Predictions of a model fitted to DFT for known or invented materials (not simulated directly)

[ML-r2SCAN with HSE06 band edges] PdSn4 in contact with AlGaAs2(001) (remark: this method failed a lab check): electron barrier = 0.97 eV
[ML-hybrid DFT (HSE06)] trigonal BaPbTeO6 (space group P312, #149): electronic permittivity = 3.41
[ML-r2SCAN with HSE06 band edges] Ni3B in contact with AlP(001) (remark: this method failed a lab check): electron barrier = 0.76 eV
[ML-DFT (r2SCAN)] Hf9W4O (space group P63/mmc), (11-20) surface: work function = 3.38 eV
[ML-DFT (r2SCAN)] rhombohedral AgMgSb (space group R3, #146): phonon-limited resistivity at 300 K = 55 μΩ cm
[ML-DFT (r2SCAN)] monoclinic Hf3TiO2 (space group C2/m, #12), (1 1 -3) facet: work function = 3.58 eV
[ML-DFT (r2SCAN)] trigonal ZrIn4C4 (space group P-3m1, #164), neutral carbon vacancy, C-rich: formation energy = 0.04 eV
[ML-hybrid DFT (HSE06)] orthorhombic Li5MnN4 (space group Pmn21, #31), (1 1 0) facet, from the bulk band edges: ionization energy = 3.92 eV
[ML-r2SCAN+rVV10] amorphous Ge58S22Te20 (remark: a learned potential made the glass): Young's modulus = 40.1 GPa
[ML-DFT (r2SCAN)] hexagonal Ti5Ta3Mg2B4C4 (space group P63/mmc, #194), (0001) facet: surface energy = 1.21 J/m²
[ML-DFT (r2SCAN)] Mn3IrZn (space group P213), (100) surface: work function = 4.11 eV
[ML-DFT (r2SCAN)] hexagonal HgSi3 (space group P63/mmc, #194): estimated band gap = 0.00 eV
[ML-DFT (r2SCAN)] rhodium containing dissolved carbon at 500 kelvin: free energy of segregation to grain boundaries = -0.77 eV
[ML-r2SCAN+D4] tetragonal Sc3Sb2AsO9 (space group I-4, #82), (1 1 0) facet: surface energy = 0.49 J/m²
[ML-DFT (r2SCAN)] monoclinic Ca2NiAg (space group P21/m, #11), (1 0 -1) facet: surface energy = 0.63 J/m²
[ML-DFT (r2SCAN)] Ca2Mg2GaPtAu12 (space group P-3m1): formation energy = -0.46 eV per atom
[ML-RPBE] tetragonal Sc2Ru5Si3 (space group P4/mbm, #127), (2 0 1) facet: adsorption energy of C by RPBE = 1.34 eV
[ML-DFT (r2SCAN)] rhombohedral Na7Cr8Se16 (space group R-3m, #166): estimated band gap = 0.09 eV
[ML-hybrid DFT (HSE06)] amorphous As23Ge26Ga15S36 (remark: a learned potential made the glass): estimated gap without tail states = 1.96 eV
[ML-DFT (r2SCAN)] tetragonal MgNi2Si2 (space group I4/mmm, #139): bulk modulus = 131 GPa
[ML-HSE06 on a learned potential's paths] triclinic MgPa2F12 (space group P-1, #2), vacancy-mediated fluorine self-diffusion, ion charge: -1, path: the easiest: migration barrier = 0.42 eV
[ML-DFT (r2SCAN)] Pd3PtAg2 (space group P21/m): plasma frequency = 4.51 eV
[ML-r2SCAN+rVV10] Sr-ended orthorhombic perovskite-structured SrZrO3(101)–Sn(100) interface (remark: this method failed a lab check): work of separation = 0.73 J/m²
[ML-r2SCAN+rVV10] rutile-structured OsO2(110)–Rh(001) interface (remark: this method failed a lab check): work of separation = 2.69 J/m²